Fm-3m RbI(100) on I41/amd BaCu2O2(112) by ML-r²SCAN+rVV10 with HSE06 band edges → valence-band offset (RbI minus BaCu2O2) -1.6 eV
hexagonal BeO(10-10)/orthorhombic Rb2Se3(010) heterointerface by ML-r²SCAN+rVV10 with HSE06 band edges → valence-band offset (BeO minus Rb2Se3) -3.3 eV
tetragonal MgF2(100)/rhombohedral Ca2AsI(10-14) heterointerface by ML-r²SCAN+rVV10 with HSE06 band edges → valence-band offset (MgF2 minus Ca2AsI) -6.4 eV
orthorhombic perovskite GdGaO3(110)/cubic BeS(110) heterointerface by ML-r²SCAN+rVV10 with HSE06 band edges (remark: 4f levels left out) → valence-band offset (GdGaO3 minus BeS) -2.2 eV
trigonal BaMg2P2(0001)/B1 NaH(100) heterointerface by ML-r²SCAN+rVV10 with HSE06 band edges → valence-band offset (BaMg2P2 minus NaH) 1.8 eV
hexagonal PbI2(0001) [4H polytype]/cubic GaAs(100) heterointerface, coincidence cell 2 by ML-r²SCAN+rVV10 with HSE06 band edges → valence-band offset (PbI2 minus GaAs) -2.2 eV
C2/c Nb2O5(100) on R-3m Bi2Te3(0001) by ML-r²SCAN+rVV10 with HSE06 band edges → valence-band offset (Nb2O5 minus Bi2Te3) -3.1 eV
cubic Li2Te(111)/rhombohedral MgTiO3(0001) heterointerface, coincidence cell 2 by ML-r²SCAN+rVV10 with HSE06 band edges → valence-band offset (Li2Te minus MgTiO3) 3.0 eV
P-3m1 ZrSe2(0001) on P4/nmm SnO(001) by ML-r²SCAN+rVV10 with HSE06 band edges → valence-band offset (ZrSe2 minus SnO) -0.7 eV
SiC(110) [F-43m]/orthorhombic MoO3(100) heterointerface by ML-r²SCAN+rVV10 with HSE06 band edges → valence-band offset (SiC minus MoO3) 1.8 eV
α-GaGeTe(0001)/rhombohedral B6P(10-11) heterointerface by ML-r²SCAN+rVV10 with HSE06 band edges → valence-band offset (GaGeTe minus B6P) 2.0 eV
rhombohedral YOF(0001)/tetragonal LaOBr(001) heterointerface by ML-r²SCAN+rVV10 with HSE06 band edges → valence-band offset (YOF minus LaOBr) 0.3 eV
cubic Mg2Si(111)/cubic BaSnO3(100) heterointerface, coincidence cell 2 by ML-r²SCAN+rVV10 with HSE06 band edges → valence-band offset (Mg2Si minus BaSnO3) 3.1 eV
hexagonal CuScO2(11-20)/tetragonal PbClF(001) heterointerface by ML-r²SCAN+rVV10 with HSE06 band edges → valence-band offset (CuScO2 minus PbClF) 2.4 eV
rhombohedral NaHF2(01-12)/high-temperature hexagonal BaAl2O4(0001) heterointerface by ML-r²SCAN+rVV10 with HSE06 band edges → valence-band offset (NaHF2 minus BaAl2O4) -3.1 eV
cubic ScNiBi(110)/orthorhombic ScAlO3(001) heterointerface by ML-r²SCAN+rVV10 with HSE06 band edges → valence-band offset (ScNiBi minus ScAlO3) 4.3 eV
tetragonal BaTiO3(100)/tetragonal SrS2(100) heterointerface by ML-r²SCAN+rVV10 with HSE06 band edges → valence-band offset (BaTiO3 minus SrS2) -2.9 eV
cubic SrF2(110)/cubic InAs(100) heterointerface by ML-r²SCAN+rVV10 with HSE06 band edges → valence-band offset (SrF2 minus InAs) -5.5 eV
tetragonal AlInAs2(100) [zincblende (110)]/hexagonal MoSe2(0001) heterointerface by ML-r²SCAN+rVV10 with HSE06 band edges → valence-band offset (AlInAs2 minus MoSe2) 0.1 eV
orthorhombic CsS(011)/cubic C(111) heterointerface by ML-r²SCAN+rVV10 with HSE06 band edges → valence-band offset (CsS minus C) 1.7 eV
trigonal HfSe2(0001)/rhombohedral MgCN2(01-12) heterointerface by ML-r²SCAN+rVV10 with HSE06 band edges → valence-band offset (HfSe2 minus MgCN2) 0.2 eV
cubic MgAl2O4(100)/monoclinic BaBiO3(111) heterointerface by ML-r²SCAN+rVV10 with HSE06 band edges → valence-band offset (MgAl2O4 minus BaBiO3) -2.5 eV
wurtzite-stannite Cu2MgSiS4(010)/monoclinic HfSe3(001) heterointerface by ML-r²SCAN+rVV10 with HSE06 band edges → valence-band offset (Cu2MgSiS4 minus HfSe3) -0.2 eV
hexagonal BN(0001)/orthorhombic AlInN2(010) [wurtzite (10-10)] heterointerface, coincidence cell 3 by ML-r²SCAN+rVV10 with HSE06 band edges → valence-band offset (BN minus AlInN2) -0.5 eV